According to ML-r²SCAN, Li2CaHf2Si2GeN8 (space group P21) has a static dielectric constant ε0 of 14.7.

At the ML-r²SCAN and r²SCAN+rVV10 level, YPSe2Ra2 (space group P-1) shows a static dielectric constant ε0 of 17.5.

According to ML-r²SCAN, Ba2F10Ni3 (space group C2/m, No. 12) has a static dielectric constant ε0 of 8.8.

According to ML-r²SCAN+rVV10, AsInMgTe (space group Pca2_1, No. 29) has a static dielectric constant ε0 of 10.3.

According to ML-r²SCAN, with HSE06's ε∞, Sc6Si10O29 (space group P21/m) has a static dielectric constant ε0 of 7.9.

At the ML-r²SCAN+U, with HSE06's ε∞ level, La2BaO4 (space group P42/ncm) shows a static dielectric constant ε0 of 25.3.

According to ML-HSE, AgVO3 (silver metavanadate) (space group Pbcm, No. 57) has a static dielectric constant ε0 of 11.3.

At the ML-r²SCAN+U, with HSE06's ε∞ level, FeInO3 (space group P-1, No. 2) shows a static dielectric constant ε0 of 14.8.